Read every value below as a machine-learned estimate of what the stated method would give, not as a calculation or measurement. Some random noise has been added.

Using ML-estimated HSE06 hybrid DFT, we find that the binding energy of the added interstitial for a complex of one vacancy and four B on adjoining lattice sites in silicon-I with the Hf_i defect attached (remark: all defects neutral) is 4.65 eV.
For reference, the ML-estimated HSE06 hybrid DFT incremental binding energy (separate cluster and interstitial minus the combined complex, all neutral) for interstitial sodium added to the Be2V complex in germanium is 2.7 eV.
Note that the ML-estimated HSE06 hybrid DFT pairing energy (neutral pair from neutral constituents, > 0 is attractive) for interstitial Al next to interstitial Mn in diamond-cubic Ge (Fd-3m) is about 1.7 eV.
What does ML-estimated HSE06 hybrid DFT give for the binding energy (positive if they attract) (between neutral defects) of the Cu–B complex (Cu$_{\mathrm{Ge}}$–B$_{\mathrm{Ge}}$) in zincblende Si$_{0.5}$Ge$_{0.5}$ (an ordered alloy)? 0.19 eV.
